Machine-learning estimates, not calculations

Ge2As2Te5(0001) (P-3m1)/Bi2Te2S(0001) (R-3m) junction; ML-r2SCAN+rVV10; work of separation: 0.32 J/m²
Y3Ge5(011) (Fdd2)/ZrIr3(100) (Pm-3m) junction; ML-r2SCAN+rVV10; work of separation: 4.59 J/m²